Crystal & Symmetry & Theory & Δn \\
\hline
K3MoO3N & Pmn21 & ML-DFT-HSE06 & 0.047 \\
AgRb$_2$I$_3$ & Pnma, no. 62 & ML-r2SCAN and r2SCAN+rVV10 & 0.033 \\
Ga$_2$Ca$_3$Te$_2$S$_4$ & P-1, no. 2 & ML-r2SCAN and r2SCAN+rVV10 & 0.182 \\
Ti$_2$BaO$_2$ & C2/c, no. 15 & ML-DFT-r2SCAN & 0.773 \\